Sn–Ge–Te–S glass (30 at.% Sn, 14 at.% Ge, 50 at.% Te and 6 at.% S)
functional: ML-r2SCAN with HSE06's shift
remark: a learned potential made the glass; this method failed a lab check
predicted optical band gap E_g from the Tauc plot: 0.43 eV

K–Se glass (56 at.% K and 44 at.% Se)
functional: ML-r2SCAN with HSE06's shift
remark: a learned potential made the glass; this method failed a lab check
predicted optical band gap E_g from the Tauc plot: 2.29 eV

Hf0.6Zr0.32Bi0.08Ox glass
functional: ML-r2SCAN with HSE06's shift
remark: a learned potential made the glass; this method failed a lab check
predicted optical band gap E_g from the Tauc plot: 4.69 eV

Si0.68B0.25P0.07Ox glass
functional: ML-r2SCAN with HSE06's shift
remark: a learned potential made the glass; this method failed a lab check
predicted optical band gap E_g from the Tauc plot: 8.13 eV

amorphous Si58Al27Te15 oxide
functional: ML-r2SCAN with HSE06's shift
remark: a learned potential made the glass; this method failed a lab check
predicted optical band gap E_g from the Tauc plot: 4.65 eV

amorphous Sb58Al27Ge15 oxide
functional: ML-r2SCAN with HSE06's shift
remark: a learned potential made the glass; this method failed a lab check
predicted optical band gap E_g from the Tauc plot: 3.22 eV

Al0.52Y0.28Hf0.2Ox glass
functional: ML-r2SCAN with HSE06's shift
remark: a learned potential made the glass; this method failed a lab check
predicted optical band gap E_g from the Tauc plot: 5.81 eV

Hf0.46Zr0.3Sr0.12Ti0.12Ox glass
functional: ML-r2SCAN with HSE06's shift
remark: a learned potential made the glass; this method failed a lab check
predicted optical band gap E_g from the Tauc plot: 4.55 eV

Zr0.62Sc0.38Ox glass
functional: ML-r2SCAN with HSE06's shift
remark: a learned potential made the glass; this method failed a lab check
predicted optical band gap E_g from the Tauc plot: 5.16 eV

amorphous Sb63Te16Ge21
functional: ML-r2SCAN with HSE06's shift
remark: a learned potential made the glass; this method failed a lab check
predicted optical band gap E_g from the Tauc plot: 0.27 eV

amorphous Sb28In26S34Se12
functional: ML-r2SCAN with HSE06's shift
remark: a learned potential made the glass; this method failed a lab check
predicted optical band gap E_g from the Tauc plot: 0.65 eV

Ba0.47Nb0.35La0.18Ox glass
functional: ML-r2SCAN with HSE06's shift
remark: a learned potential made the glass; this method failed a lab check
predicted optical band gap E_g from the Tauc plot: 4.85 eV